Estimates for ideal, clean interfaces

NbGa3(112)/NdSF(001) by ML-r2SCAN+rVV10 (remark: this method failed a lab check: work of separation) => work of interfacial separation 1.08 J/m²
Fm-3m GdSb(100) on P41212 Ti5Si4(001) by ML-r2SCAN+rVV10 => work of interfacial separation 1.97 J/m²